Machine-learning estimates, not calculations

With ML-estimated r2SCAN+rVV10, we obtain for the BaTe3 (100) (P-42_1m)/Cu3TaSe4 (110) (P-43m) interface a W_sep of 0.79 J m-2.